Estimates for ideal, clean interfaces

Within estimated r2SCAN+rVV10, monoclinic Pt₃Si(11-1)/tetragonal copper indium sulfide (103) (remark: this method failed a lab check: work of separation) is found to have a W_sep of 1.7 J/m2.

R-3m Bi2Te3(0001) on Pbcn AlTaO4(001) was studied in estimated r2SCAN+rVV10, where its W_sep equals 0.3 J/m2.

Within estimated r2SCAN+rVV10, cubic iron(II,III) oxide (111)/hexagonal tantalum disulfide (0001) is found to have a W_sep of 1.7 J/m2.

Within estimated r2SCAN+rVV10, Pm-3m TbZn(100) on I4/m Nb5Se4(110) is found to have a W_sep of 2.3 J/m2.